# Estimates from a network trained on simulations for known or invented materials (not first-principles results)

Calculations on amorphous Nb0.8Mg0.2O1.89N0.21 on InGaAs2 with ML-r²SCAN with hybrid band edges, after melting in r²SCAN (remark: this method failed a lab check) yield a CBO (barrier for electrons) of 1.5 eV.

Calculations on rhombohedral RbLaSe2 (10-14) with a hexagonal Ti (10-10) overlayer with ML-r²SCAN+rVV10 with HSE06 band edges (remark: this method failed a lab check) yield an n-type Schottky barrier of 0.4 eV.